Estimates for ideal, clean interfaces

| compound | method | remark | result |
|---|---|---|---|
| Sc(0001) on LaScO3(001) (orthorhombic perovskite structure) | ML-predicted r2SCAN+rVV10 | this method failed a lab check: a work of adhesion's change between two substrates | interfacial cleavage energy 2.15 J/m^2 |
| interface between Ta (110) and CdF2 (110) (fluorite structure) | ML-predicted r2SCAN+rVV10 | this method failed a lab check: a work of adhesion's change between two substrates | interfacial cleavage energy 2.68 J/m^2 |
| PdAs2 (100) on an Y2BiO2 (001) substrate | ML-predicted r2SCAN+rVV10 | - | work of separation (WoS) 2.68 J/m^2 |
| Fm-3m TiN(100) on P21/m HfTe3(001) | ML-predicted r2SCAN+rVV10 | - | work of separation (WoS) 1.16 J/m^2 |
| P4/mmm CuAu(110) on P42/mnm IrO2(100) | ML-predicted r2SCAN+rVV10 | - | work of separation (WoS) 2.04 J/m^2 |
| W5Si3 (101) on an YZn (110) substrate | ML-predicted r2SCAN+rVV10 | - | work of separation (WoS) 3.47 J/m^2 |
| interface between Ni (111) and LiTaO3 (10−10) (lithium niobate structure) | ML-predicted r2SCAN+rVV10 | this method failed a lab check: a work of adhesion's change between two substrates | interfacial cleavage energy 1.46 J/m^2 |
| Sr (10-10) on a Pd (110) substrate | ML-predicted r2SCAN+rVV10 | - | work of separation (WoS) 3.43 J/m^2 |
| P4/mbm Hf3Ge2(111) on P4/nmm NdOCl(001) | ML-predicted r2SCAN+rVV10 | this method failed a lab check: work of separation | work of separation (WoS) 0.74 J/m^2 |
| HfSi (110) on a CaTiO3 (100) substrate | ML-predicted r2SCAN+rVV10 | this method failed a lab check: work of separation | work of separation (WoS) 1.91 J/m^2 |
| MgSiN2 (100) on a SiO2 (001) [I-42d] substrate | ML-predicted r2SCAN+rVV10 | - | work of separation (WoS) 2.47 J/m^2 |
| R-3m SrZrN2(10-14) on F-43m NbFeSb(110) | ML-predicted r2SCAN+rVV10 | - | work of separation (WoS) 1.52 J/m^2 |
| Ti3AlC2 (0001) on a LaB6 (111) substrate | ML-predicted r2SCAN+rVV10 | - | work of separation (WoS) 3.85 J/m^2 |
| P-62m TaN(10-10) on I-42d CuInS2(110) | ML-predicted r2SCAN+rVV10 | this method failed a lab check: work of separation | work of separation (WoS) 2.31 J/m^2 |
| Pb(001) on TaB(111) (CrB structure) | ML-predicted r2SCAN+rVV10 | this method has passed no lab check, and failed one on pairs that react | interfacial cleavage energy 1.82 J/m^2 |
| Fm-3m ScSb(100) on C2/c Li3TaO4(001) | ML-predicted r2SCAN+rVV10 | this method failed a lab check: work of separation | work of separation (WoS) 1.09 J/m^2 |